Note: every value here is a machine-learned estimate of the named method's result; none was calculated or measured. Some random noise has been added.

Estimated r2SCAN+rVV10 | the Rh(111)/MgF2(101) (rutile structure) stack with 0.59 ML of F between the layers (remark: this method failed a lab check: a work of adhesion's change between two substrates) | work of separation after relaxation | 0.63 J/m²
In estimated r2SCAN, the segregation energy (energy change on moving the dopant from inside the semiconductor to its most stable interface site) associated with Al at an interstitial site at the boundary between Si(111) and a film of Rh (remark: an idealized interface) is -2.47 eV.
Estimated binding energy (energy released when two neutral defects form a neutral pair) for the nearest-neighbour configuration of the Li interstitial and substitutional Ru in silicon (estimated HSE06): 1.3 eV.
The estimated r2SCAN result for the minimum segregation energy (interface minus semiconductor interior, at the most favourable site) of one Cu atom in an interstitial position placed at the La3Se4 (relaxed from COD 1537932)-on-Ge(001) interface (remark: an idealized interface) is about -1.15 eV.
Estimated defect binding energy (pair and separate parts all uncharged, positive means bound) for InP containing Sn occupying one In site and a vacancy on the P sublattice as nearest neighbours (estimated HSE06): 0.90 eV.
Based on estimated r2SCAN, the relaxed interfacial work of separation for the Sb(0001)/KCl(001) (rock salt structure) stack with 4.1e14 P atoms per square centimetre between the layers (remark: not checked against measurements) is estimated at 0.1 J/m2.
The estimated HSE06 data give the total binding energy (neutral cluster relative to all its separate neutral parts, positive if bound) for the Mg2BiV complex in silicon as 6.1 eV.
The estimated r2SCAN value of the work of separation (relaxed, with the impurity staying on whichever surface gives the lower energy) for In(101) deposited over 1.29 ML of Cl on Al-ended aluminium diboride-type AlB2(0001) (remark: not checked against measurements) is about 0.1 J/m2.
Entry for the Sn(100)/tugarinovite-type MoO2(010) stack with B impurities at 1.4e15 cm⁻² between the layers (remark: not checked against measurements): estimated r2SCAN impurity-modified work of separation = 0.57 J/m².
The film-substrate work of separation (including relaxation, with the impurity remaining on the surface where it is more stable) that estimated r2SCAN assigns to the CuZn(110)/rock salt-type ZrN(001) interface after the addition of an amount of Mn equivalent to 0.38 ML (remark: not checked against measurements) is 2.59 J/m2.
